Surrogate-model predictions for possibly hypothetical materials

| Crystal | Space group | System | Theory | Remark | Result |
|---|---|---|---|---|---|
| La2GeI2 homobilayer | - | - | ML-r2SCAN+rVV10 | this method failed a lab check | reversible work of separation per unit interface area 0.197 J/m2 |
| AlAu4Zr5 | P4/mmm, tetragonal | - | ML-DFT-r2SCAN | - | ω_p 4.59 eV |
| HgNaSBr | P212121, orthorhombic | - | ML-r2SCAN+rVV10 | - | predicted band gap E_g 2.74 eV |
| amorphous Sb19Ge6S5Se70 | - | - | ML-r2SCAN+D3 | a learned potential made the glass | predicted band gap (tail states excluded) 1.27 eV |
| Pr4HfN | C2/c, monoclinic | neutral nitrogen vacancy, N-rich conditions | ML-DFT-r2SCAN | - | defect formation energy 3.45 eV |
| ScInS2 | R3m, rhombohedral | - | ML-DFT-r2SCAN | - | predicted band gap E_g 0.54 eV |
| non-crystalline Sc25Si8.8Ta4.6O51.1N10.5 | - | - | ML-DFT-HSE06 | a learned potential made the glass | predicted E_g (with band tails) 4.23 eV |
| orthorhombic Ag3PS4(010)/trigonal CaMg2N2(0001) junction | - | - | ML-r2SCAN+rVV10 with HSE06 band edges | - | valence band offset (Ag3PS4 relative to CaMg2N2) -0.82 eV |
| Ir2BaP2 | C2/c, monoclinic | - | ML-DFT-r2SCAN | - | predicted band gap E_g 0.00 eV |
| Ir3RuO8 | Immm, orthorhombic | vacancy-mediated oxygen self-diffusion, path: the easiest | ML-r2SCAN on a learned potential's paths | - | E_m 3.05 eV |
| PtLiSi | P63/mmc, hexagonal | - | ML-DFT-r2SCAN | - | predicted band gap E_g 0.00 eV |
| Zn5Ni2O7(102) slab | P21, monoclinic | - | ML-RPBE | - | RPBE-calculated hydrogen adsorption energy ΔE_H* -0.09 eV |
| ScCuS2(001) slab | P-4m2, tetragonal | from the bulk band edges | ML-DFT-r2SCAN | - | IP 5.71 eV |
| Rb3V2CoF9 | P-3m1 | - | ML-DFT-r2SCAN | - | predicted band gap E_g 0.77 eV |
| Pm3Au5 | Cmcm | - | ML-DFT-r2SCAN | 4f levels left out | predicted band gap E_g 0.00 eV |
| Bi2Ba | C2/m, monoclinic | - | ML-r2SCAN+rVV10 | - | bulk elastic modulus 31.8 GPa |
| Pm-3n Mo3Ga(100) on P63mc BeO(10-10) | - | - | ML-r2SCAN+rVV10 | this method failed a lab check | work of separation (WoS) 1.26 J/m2 |
| TiGa3 on GaSb(001) | - | - | ML-r2SCAN with HSE06 band edges | this method failed a lab check | Φ_Bn 0.41 eV |
| Hg2SiSe4 | I-4 | (101) surface | ML-DFT-r2SCAN | - | surface energy per unit area 0.29 J/m2 |
| RhZr4Te8 | P-3m1 | - | ML-DFT-r2SCAN | - | heat of formation -0.96 eV per atom |
| Mn20Nb24ZnFe3 | Cc | - | ML-DFT-r2SCAN | - | ω_p 1.63 eV |
| body-centered tetragonal In(101) on top of monoclinic Bi2O3(010) | - | - | ML-r2SCAN+rVV10 | this method failed a lab check | work of separation (WoS) 0.50 J/m2 |
| Ga2Ti3 | I4/mmm, tetragonal | - | ML-DFT-r2SCAN | - | shear modulus G 61 GPa |
| ullmannite-type PdSbSe | - | - | ML-DFT-r2SCAN | - | electron-phonon resistivity at 300 K 40.5 μΩ cm |